{"formula": "Co₂Si in contact with Si (111), with interfacial Zn", "xc": "ML-r2SCAN with HSE06 band edges", "remark": "this method failed a lab check", "hole barrier [eV]": 0.54}
{"formula": "Fe3Si on diamond(110)", "xc": "ML-r2SCAN with HSE06 band edges", "remark": "this method failed a lab check", "hole barrier [eV]": 1.10}
{"formula": "GdSi₂ in contact with GaN (0001̄)", "xc": "ML-r2SCAN with HSE06 band edges", "remark": "this method failed a lab check; 4f levels left out", "hole barrier [eV]": 2.54}
{"formula": "Ti₅Sn₃ in contact with InP (100)", "xc": "ML-r2SCAN with HSE06 band edges", "remark": "this method failed a lab check", "hole barrier [eV]": 1.02}
{"formula": "ZrNi₃ in contact with β-Ga₂O₃ (2̄01)", "xc": "ML-r2SCAN with HSE06 band edges", "remark": "this method failed a lab check", "hole barrier [eV]": 4.34}
{"formula": "YPb₃ in contact with α-Ga₂O₃ (0001)", "xc": "ML-r2SCAN with HSE06 band edges", "remark": "this method failed a lab check", "hole barrier [eV]": 4.35}
{"formula": "PdSn₃ in contact with AlN (0001)", "xc": "ML-r2SCAN with HSE06 band edges", "remark": "this method failed a lab check", "hole barrier [eV]": 3.26}
{"formula": "V₃Sn in contact with Si (111), with interfacial N", "xc": "ML-r2SCAN with HSE06 band edges", "remark": "this method failed a lab check", "hole barrier [eV]": 0.68}
{"formula": "TiNi₂Ga in contact with β-Ga₂O₃ (100)", "xc": "ML-r2SCAN with HSE06 band edges", "remark": "this method failed a lab check", "hole barrier [eV]": 4.06}
{"formula": "Sc₃Si₅ in contact with diamond (100)", "xc": "ML-r2SCAN with HSE06 band edges", "remark": "this method failed a lab check", "hole barrier [eV]": 1.21}
{"formula": "Hf₃Si₂ in contact with CdS (101̄0)", "xc": "ML-r2SCAN with HSE06 band edges", "remark": "this method failed a lab check", "hole barrier [eV]": 2.05}
{"formula": "Ni₂B in contact with In₂AsP (001)", "xc": "ML-r2SCAN with HSE06 band edges", "remark": "this method failed a lab check", "hole barrier [eV]": 0.73}
{"formula": "ZrGe in contact with CdS (0001)", "xc": "ML-r2SCAN with HSE06 band edges", "remark": "this method failed a lab check", "hole barrier [eV]": 2.38}
{"formula": "ErAs on AlSb(110)", "xc": "ML-r2SCAN with HSE06 band edges", "remark": "this method failed a lab check; 4f levels left out", "hole barrier [eV]": 0.57}
{"formula": "Hf2Ga3 on Cd2SeTe(110)", "xc": "ML-r2SCAN with HSE06 band edges", "remark": "this method failed a lab check", "hole barrier [eV]": 1.25}
{"formula": "IrSn₂ in contact with Ga₂AsSb (001)", "xc": "ML-r2SCAN with HSE06 band edges", "remark": "this method failed a lab check", "hole barrier [eV]": 0.19}
{"formula": "HfRu on β-Ga2O3(100)", "xc": "ML-r2SCAN with HSE06 band edges", "remark": "this method failed a lab check", "hole barrier [eV]": 4.07}
{"formula": "ZrCr₂ in contact with N-terminated diamond (111)", "xc": "ML-r2SCAN with HSE06 band edges", "remark": "this method failed a lab check", "hole barrier [eV]": 2.94}
{"formula": "EuSi₂ in contact with GaN (0001̄)", "xc": "ML-r2SCAN with HSE06 band edges", "remark": "this method failed a lab check", "hole barrier [eV]": 2.48}
{"formula": "Yb₃Si₅ in contact with 3C-SiC (110)", "xc": "ML-r2SCAN with HSE06 band edges", "remark": "this method failed a lab check", "hole barrier [eV]": 1.62}
{"formula": "Er₃Si₅ in contact with 4H-SiC (0001̄)", "xc": "ML-r2SCAN with HSE06 band edges", "remark": "this method failed a lab check; 4f levels left out", "hole barrier [eV]": 1.14}
{"formula": "TiIr₃ in contact with AlGaSb₂ (001)", "xc": "ML-r2SCAN with HSE06 band edges", "remark": "this method failed a lab check", "hole barrier [eV]": 0.28}
{"formula": "TaIr₃ in contact with AlP (001)", "xc": "ML-r2SCAN with HSE06 band edges", "remark": "this method failed a lab check", "hole barrier [eV]": 1.55}
{"formula": "LaPd3 on GaN(0001)", "xc": "ML-r2SCAN with HSE06 band edges", "remark": "this method failed a lab check", "hole barrier [eV]": 2.32}
{"formula": "TaGe₂ in contact with GaN (101̄0)", "xc": "ML-r2SCAN with HSE06 band edges", "remark": "this method failed a lab check", "hole barrier [eV]": 2.40}
{"formula": "TiFe₂Ga in contact with GaN (0001)", "xc": "ML-r2SCAN with HSE06 band edges", "remark": "this method failed a lab check", "hole barrier [eV]": 2.50}
{"formula": "ZrCo in contact with InGaP₂ (110)", "xc": "ML-r2SCAN with HSE06 band edges", "remark": "this method failed a lab check", "hole barrier [eV]": 1.02}
{"formula": "NbRh₃ in contact with 4H-SiC (0001̄)", "xc": "ML-r2SCAN with HSE06 band edges", "remark": "this method failed a lab check", "hole barrier [eV]": 1.96}
{"formula": "CoGa₃ in contact with AlGaN₂ (0001)", "xc": "ML-r2SCAN with HSE06 band edges", "remark": "this method failed a lab check", "hole barrier [eV]": 2.54}
{"formula": "VRh3 on ZnSe(001)", "xc": "ML-r2SCAN with HSE06 band edges", "remark": "this method failed a lab check", "hole barrier [eV]": 1.01}
{"formula": "Sc5Sn3 on ZnO(0001)", "xc": "ML-r2SCAN with HSE06 band edges", "remark": "this method failed a lab check", "hole barrier [eV]": 3.10}
{"formula": "Rh₂Sn in contact with 4H-SiC (0001)", "xc": "ML-r2SCAN with HSE06 band edges", "remark": "this method failed a lab check", "hole barrier [eV]": 1.67}